Predictions of a model fitted to DFT for materials that may not exist.

ML-r2SCAN run on HfN/Si (111) metal-semiconductor junction, with interfacial As finished: interface energy = 1.04 J/m²